Estimated by a model fitted to DFT

At the surrogate r²SCAN+rVV10 level, ThOS(001) (P4/nmm) grown on Si(110) (Fd-3m) shows a work of separation (WoS) of 1.11 J/m2. According to surrogate r²SCAN+rVV10, Ba(110) bonded to MgB-terminated MgB2(10−14) (remark: this method has passed no lab check, and failed one on pairs that react) has an interfacial cleavage energy of 1.57 J/m2. According to surrogate r²SCAN+rVV10, P63/mmc Co(10-10) on Pm-3m ZrRh3(100) has a work of separation (WoS) of 4.38 J/m2. According to surrogate r²SCAN+rVV10, ZrGe(001) (Pnma) grown on GaN(10-10) (P63mc) (remark: this method failed a lab check: work of separation) has a work of separation (WoS) of 1.82 J/m2. At the surrogate r²SCAN+rVV10 level, Ru(0001) (P63/mmc) grown on CoAl(110) (Pm-3m) shows a work of separation (WoS) of 5.02 J/m2. At the surrogate r²SCAN+rVV10 level, Ti3AlC(110) (Pm-3m) grown on Ir(100) (Fm-3m) shows a work of separation (WoS) of 6.18 J/m2. At the surrogate r²SCAN+rVV10 level, BaTiO3(11-20) (R3m) grown on TiCoSb(100) (F-43m) shows a work of separation (WoS) of 1.48 J/m2. At the surrogate r²SCAN+rVV10 level, Fd-3m ScNi2(111) on P63/mmc Co(0001) shows a work of separation (WoS) of 4.39 J/m2. According to surrogate r²SCAN+rVV10, HoTl(110) (Pm-3m) grown on Si3Ge(112) (P-4m2) [diamond structure (110)] (remark: this method failed a lab check: work of separation) has a work of separation (WoS) of 2.44 J/m2. According to surrogate r²SCAN+rVV10, RuAl(110) on Al-ended Ta2AlC(0001) (211 MAX structure) (remark: this method has passed no lab check, and failed one on pairs that react) has an interfacial cleavage energy of 4.19 J/m2. According to surrogate r²SCAN+rVV10, TiN(100) (Fm-3m) grown on CdGeAs2(100) (I-42d) (remark: this method failed a lab check: work of separation) has a work of separation (WoS) of 0.9 J/m2. At the surrogate r²SCAN+rVV10 level, YF3(111) (Pnma) grown on InSb(110) (F-43m) shows a work of separation (WoS) of 0.48 J/m2. At the surrogate r²SCAN+rVV10 level, Ti3Se4(10-10) (P63/m) grown on 4H SiC(11-20) (remark: this method failed a lab check: work of separation) shows a work of separation (WoS) of 1.5 J/m2. At the surrogate r²SCAN+rVV10 level, P6/mmm FeSn(10-10) on P42/nmc HfO2(100) (remark: this method failed a lab check: work of separation) shows a work of separation (WoS) of 0.77 J/m2. At the surrogate r²SCAN+rVV10 level, Pm-3m HoTl(110) on P6/mmm TaB2(10-11) shows a work of separation (WoS) of 2.44 J/m2. At the surrogate r²SCAN+rVV10 level, Ti3Al(0001) (P63/mmc) grown on Sn(100) (I41/amd) shows a work of separation (WoS) of 2.75 J/m2. According to surrogate r²SCAN+rVV10, ScPd3(100) (Pm-3m) grown on ScAuSn(100) (F-43m) (remark: this method failed a lab check: work of separation) has a work of separation (WoS) of 2.82 J/m2. At the surrogate r²SCAN+rVV10 level, Mo(110) bonded to ε-TaN-structured TaN(10−11) (remark: this method has passed no lab check, and failed one on pairs that react) shows an interfacial cleavage energy of 4.12 J/m2. According to surrogate r²SCAN+rVV10, CaZn2P2(10-11) (P-3m1) grown on Cu2SiS3(010) (Cc) has a work of separation (WoS) of 0.58 J/m2. At the surrogate r²SCAN+rVV10 level, V8N(110) (P42/mnm) grown on HfS3(001) (P21/m) (remark: this method failed a lab check: work of separation) shows a work of separation (WoS) of 3.86 J/m2. According to surrogate r²SCAN+rVV10, VH2(111) (Fm-3m) grown on HfTe3(001) (P21/m) has a work of separation (WoS) of 0.81 J/m2. According to surrogate r²SCAN+rVV10, YSi2(001) (I41/amd) grown on LaOF(001) (P4/nmm) (remark: this method failed a lab check: work of separation) has a work of separation (WoS) of 1.2 J/m2. At the surrogate r²SCAN+rVV10 level, NbAs(101) (I41md) grown on LaMg2(110) (Fd-3m) shows a work of separation (WoS) of 2.62 J/m2. According to surrogate r²SCAN+rVV10, CoGe(110) (C2/m) grown on Os(0001) (P63/mmc) has a work of separation (WoS) of 4.6 J/m2.